Predictions of a model fitted to DFT for possibly hypothetical materials (not first-principles results):

Calculations on cubic BaO(100) covered by cubic TiC(100) with ML-r2SCAN+rVV10 with HSE06 band edges (remark: this method failed a lab check) yield an electron barrier of 0.78 eV.
Calculations on monoclinic Nb2O5(100) covered by tetragonal Sr2Nb5O9(001) with ML-r2SCAN+rVV10 with HSE06 band edges (remark: this method failed a lab check) yield an electron barrier of 0.28 eV.
Calculations on R-3m Ti5Al2C3(0001) on Fd-3m CoAl2O4(100), fit 2 with ML-r2SCAN+rVV10 with HSE06 band edges (remark: this method failed a lab check) yield an electron barrier of 2.60 eV.
With ML-r2SCAN+rVV10 with HSE06 band edges, we obtain for tetragonal AgGaSe2(110) covered by orthorhombic Cu2GeTe3(010) (remark: this method failed a lab check) an electron barrier of 0.44 eV.
Calculations on Cmce Ga(001) on F-43m ZnTe(111)A, fit 2 with ML-r2SCAN+rVV10 with HSE06 band edges (remark: this method failed a lab check) yield an electron barrier of 1.41 eV.
With ML-r2SCAN+rVV10 with HSE06 band edges, we obtain for Pa-3 PdAs2(111) on R-3m Sr2NI(0001) (remark: this method failed a lab check) an electron barrier of 1.21 eV.
Calculations on Fm-3m TiN(100) on R-3m Sr2NBr(0001), fit 3 with ML-r2SCAN+rVV10 with HSE06 band edges (remark: this method failed a lab check) yield an electron barrier of 0.38 eV.
Calculations on monoclinic Cu2SnS3(010) covered by fcc Ag(111) with ML-r2SCAN+rVV10 with HSE06 band edges (remark: this method failed a lab check) yield an electron barrier of 0.00 eV.